Surrogate-model predictions

According to surrogate hybrid DFT (HSE06), a defect pair of vanadium in an interstitial position and a N self-interstitial in 2H-aluminum nitride has an E_bind (isolated defects minus complex) for N_i^{-} + vanadium_i^{+} ⇌ (N_i–vanadium_i)^{0} of 2.52 eV. At the surrogate HSE06 level, Y in place of one In atom beside Se in place of one O atom in bixbyite In2O3 shows a fixed-charge binding energy (q = 0) of -0.17 eV. According to ML-HSE06, a complex of Ag in place of one Ge atom and a Li atom at an interstitial site in zinc-blende SiGe (an ordered alloy) has a binding energy (positive if they attract) (Ag_Ge(-2) + Li_i(+1) → Ag_Ge–Li_i(-1)) of 0.99 eV. According to ML-estimated HSE06, a complex of Hf replacing a Ga atom and Ta substituting for Ga in zinc-blende GaAs has a binding energy (positive if they attract) (between neutral defects) of 0.18 eV.